Machine-learning estimates, not calculations

1. tetragonal Zr5Te4(110) covered by face-centered cubic Pd(111): ML-predicted r²SCAN+rVV10 work of separation 2.53 J/m²
2. tetragonal Hf2Si(101) covered by tetragonal TaP(001): ML-predicted r²SCAN+rVV10 work of separation 4.68 J/m²